tetragonal intermetallic CaCoLa3 (space group I4mm, no. 107) by ML-r2SCAN meta-GGA -> product of resistivity and mean free path 23 ×10⁻¹⁶ Ω m²